Machine-learning estimates, not calculations

- 2H-WS2 in P63/mmc, Sb replacing a W atom paired with an extra, interstitial Cu atom: ML-HSE06 association energy for Sb_W(-1) + Cu_i(+1) → Sb_W–Cu_i(0) 0.56 eV
- GaN in P63mc, Mn migration by the vacancy mechanism, wurtzite, on Ga's site, paired with a vacancy of Ga, charge +1: estimated r2SCAN long-range migration barrier 2.65 eV
- HfZrO4 in Pc, diffusing Fe interstitials, q = +2, ordered ferroelectric: surrogate r2SCAN hopping barrier for long-range diffusion 2.34 eV
- silicon, nearest-neighbour pair of Te substituting for Si and the Pd-on-Si substitution: surrogate HSE06 (remark: shallow levels aren't counted) thermodynamic +2/+1 level above the valence band 0.25 eV
- θ-Al2O3, Cr at an interstitial site as a nearest neighbour of the Hf_Al substitutional defect: ML-estimated HSE06 (remark: shallow levels aren't counted) CBM-referenced depth of ε(+1/0) 1.36 eV
- BeO in P63mc, migration of interstitial palladium, wurtzite, charge 0: ML-HSE06 hopping barrier for long-range diffusion 0.57 eV
- cubic diamond (C), Cr on C's site next to Si on C's site: ML-estimated HSE06 (remark: shallow levels aren't counted) 0/-1 ionization level above the VBM 4.54 eV
- diamond-cubic Ge in Fd-3m, nearest-neighbour configuration of B on the Ge sublattice and an interstitial Cr atom: ML-predicted HSE06 (remark: shallow levels aren't counted) transition level for +1/0 relative to the VBM 0.31 eV
- wurtzite ZnO, Cu on Zn's site next to Mo on Zn's site: estimated HSE06 (remark: shallow levels aren't counted) transition level above valence band (+3/+2) 0.84 eV
- α-quartz SiO2 in P3221, complex of the S-on-O substitution and As occupying one O site at nearest-neighbour separation: ML-predicted HSE06 (remark: shallow levels aren't counted) 0/-1 level, VBM-referenced 4.19 eV
- polar orthorhombic HfO2, La_Hf-Mn_i complex: estimated HSE06 (remark: shallow levels aren't counted) -3/-4 level, VBM-referenced 5.78 eV
- β-Si3N4, complex of substitutional C on the Si site and Sn at a site normally held by Si at nearest-neighbour separation: surrogate HSE06 binding energy evaluated at the conduction band's bottom -0.78 eV
- hexagonal BN, one K atom in an interstitial position paired with Ni at an interstitial site at nearest-neighbour distance: ML-HSE06 fixed-charge binding energy (q = 0) 1.93 eV
- β-Ga2O3, Zn replacing a Ga atom next to a C interstitial: ML-HSE06 (remark: shallow levels aren't counted) position of the +1/0 level above the VBM 2.93 eV
- crystalline InGaZnO4, with Ga and Zn ordered in rows, Mg_Zn-O_In complex: ML-estimated HSE06 binding energy (positive if they attract) (Mg_Zn(0) + O_In(+1) → Mg_Zn–O_In(+1)) 0.22 eV
- YF3 in Pnma, Co migration by the interstitial mechanism, orthorhombic, charge 0: surrogate HSE06 energy barrier for diffusion (excluding formation) 0.55 eV